Estimates for ideal, clean interfaces

Formula & Method & Remark & Result \\
\hline
NdZn(110) (Pm-3m)/V(100) (Im-3m) interface & ML-r²SCAN+rVV10 & - & ideal work of separation (W$_{sep}$) 2.9 J/m^2 \\
La(111) on Re-ended ReB2(0001) (rhenium diboride structure) & ML-r²SCAN+rVV10 & this method has passed no lab check, and failed one on pairs that react & separation work 3.1 J/m^2 \\
C(0001) (P6$_{3}$/mmc)/InTe(111) (Fm-3m) interface & ML-r²SCAN+rVV10 & - & ideal work of separation (W$_{sep}$) 0.3 J/m^2 \\
SrSn(111) (Cmcm)/NbP(001) (I4$_{1}$md) interface & ML-r²SCAN+rVV10 & - & ideal work of separation (W$_{sep}$) 2.6 J/m^2 \\